Calculated results with some random noise added

formula  system  functional  remark  result
4H-SiC  Si on the C sublattice and the N interstitial side by side  approximate HSE06  Si_C–N_i can rearrange into a lower defect; N_i can rearrange into a lower defect  reaction energy gain for Si_C(0) + N_i(+1) → Si_C–N_i(+1) 2.08 eV
polar orthorhombic HfO2  Ti on Hf's site next to interstitial H  approximate HSE06  -  charge-conserving binding energy for Ti_Hf(+1) + H_i(+1) → Ti_Hf–H_i(+2) -0.24 eV